PtBe3O5 [P-1, #2] was studied in ML-r2SCAN meta-GGA, where its density equals 6.68 g/cm³.